Machine-learning estimates, not calculations

compound & method & remark & interface separation energy [J/m2] \\
\hline
monoclinic ZrSe3 (001) with an orthorhombic Y4C5 (010) overlayer & ML-estimated r2SCAN+rVV10 & this method failed a lab check: work of separation & 1.93 \\